Estimated by a model fitted to DFT

Within ML-predicted HSE06, B on C's site next to Cl on C's site in 3C-SiC (F-43m) (remark: shallow levels aren't counted) is found to have a (2+/+) defect level above the top of the valence band of 1.78 eV. A defect pair of a missing O atom and the vanadium interstitial in rutile titanium dioxide (P4_2/mnm) was studied in ML-predicted HSE06 (remark: shallow levels aren't counted), where its (3+/2+) defect level above the top of the valence band equals 2.89 eV. A nearest-neighbor Ag_Si–Pt_Si pair in silicon-I was studied in ML-estimated HSE06 (remark: shallow levels aren't counted), where its (+/0) defect level above the top of the valence band equals 0.3 eV. A nearest-neighbor P_Ge–Co_i pair in diamond-cubic germanium was studied in ML-HSE06 (remark: shallow levels aren't counted), where its (2+/0) defect level above the top of the valence band equals 0.62 eV. Within estimated HSE06, a nearest-neighbor Nb_Mg–K_i pair in periclase (magnesium oxide) (remark: shallow levels aren't counted) is found to have a (4+/3+) defect level above the top of the valence band of 2.12 eV. A nearest-neighbor La_O–K_i pair in rhombohedral perovskite lanthanum aluminate was studied in ML-HSE06 (remark: shallow levels aren't counted), where its (+/0) defect level above the top of the valence band equals 5.2 eV. Within ML-HSE06, a nearest-neighbor As_O–H_i pair in baddeleyite-type hafnium oxide (remark: shallow levels aren't counted) is found to have a (2+/0) defect level above the top of the valence band of 2.19 eV. A nearest-neighbor Sn_Al–Ta_Al pair in corundum (alumina) was studied in estimated HSE06 (remark: shallow levels aren't counted), where its (3+/2+) defect level above the top of the valence band equals 4.16 eV. S on O's site next to Sb on Ge's site in α-quartz GeO2 (P3121) was studied in surrogate HSE06 (remark: shallow levels aren't counted), where its (+/0) defect level above the top of the valence band equals 4.37 eV. A nearest-neighbor Mo_Ga–Zn_Ga pair in beta-gallium oxide (C2/m) was studied in estimated HSE06 (remark: shallow levels aren't counted), where its (0/-) defect level above the top of the valence band equals 3.6 eV. A nearest-neighbor I_O–Ni_Si pair in zircon-type hafnium silicate was studied in estimated HSE06 (remark: shallow levels aren't counted), where its (2-/3-) defect level above the top of the valence band equals 6.56 eV. Within surrogate HSE06, a defect pair of the Mn interstitial and the vanadium interstitial in m-zirconia (remark: shallow levels aren't counted) is found to have a (3+/2+) defect level above the top of the valence band of 2.74 eV. A nearest-neighbor Mn_Al–V_Al pair in wurtzite aluminum nitride was studied in surrogate HSE06 (remark: shallow levels aren't counted), where its (+/0) defect level above the top of the valence band equals 1.44 eV.